Formula & Functional & Remark & Dens. [g cm⁻³] \\
\hline
P2O5–Al2O3–Y2O3 glass (49 mol% P2O5, 36 mol% Al2O3, 15 mol% Y2O3) & ML-r2SCAN+rVV10 & a learned potential made the glass & 3.00 \\
amorphous N73P15Al12 oxide & ML-r2SCAN+rVV10 & a learned potential made the glass & 3.12 \\